Approximate values: calculated results with some random noise added.

Approximate r²SCAN+rVV10 with HSE06 band edges φBn for PtSb(10-10) [P63/mmc]/SiO2(100) [P41212] (remark: this method failed a lab check: a barrier's change between two metals on one substrate): about 3.79 eV.
For the φBn for Ag/Ga2AsP(001) (remark: this method failed a lab check: a barrier's change between two contacts on one III–V crystal; this method failed a lab check: a barrier's change between two nitrides or other such compounds on Si or Ge), the approximate r²SCAN with HSE06 band edges value is about 1.1 eV.
At the approximate r²SCAN with HSE06 band edges level, the φBn for La/Ge(110) is about 0.99 eV.
The φBn that approximate r²SCAN+rVV10 with HSE06 band edges assigns to Fd-3m HfMo2(111) on P63/mmc Al5C3N(0001) (remark: this method failed a lab check: a barrier's change between two metals on one substrate) is about 0.41 eV.
Question: For monolayer WSe2 on Zr(10-10) (remark: the sheet didn't stay whole; this method failed a lab check: a barrier's change between two contacts, against spectra), what is the φBn in approximate r²SCAN+rVV10 with HSE06 band edges? Answer: 0.6 eV.
